Estimated by a model fitted to DFT

## hexagonal BN, nearest-neighbor pair of O in place of one N atom and a Mn_B substitution
estimated HSE06 results
complex binding energy for total charge -2: 2.56 eV

## molybdenite (MoS2) [P63/mmc], Nb_Mo-V_Mo pair
estimated HSE06 results
binding energy of the -3 complex: -0.64 eV

## zinc-blende GaSb, complex of one Sn atom in place of a host Ga atom and the Te-on-Sb substitution at nearest-neighbour separation
estimated HSE06 results
binding energy (positive if they attract) (Sn_Ga(+1) + Te_Sb(+1) + 2 e⁻ → Sn_Ga–Te_Sb(0)): 0.14 eV

## zinc-blende ZnS, 0 state of the Be interstitial
ML-r2SCAN results
rate-limiting migration barrier: 0.83 eV

## α-quartz SiO2, Cd_Si-Cu_Si pair
ML-estimated HSE06 results
neutral-state association energy: 1.77 eV

## bixbyite In2O3, P on the O sublattice in the first coordination shell of the Sn_In substitutional defect
ML-predicted HSE06 results
binding energy with the Fermi level at mid-gap: -1.1 eV

## α-Al2O3, B on Al's site next to interstitial Cl
ML-estimated HSE06 results
binding energy of the pair in charge state +1: 1.36 eV

## zircon (ZrSiO4), one N atom in an interstitial position immediately neighbouring Mg occupying one Zr site
surrogate HSE06 results
complex binding energy for total charge +1: 3.31 eV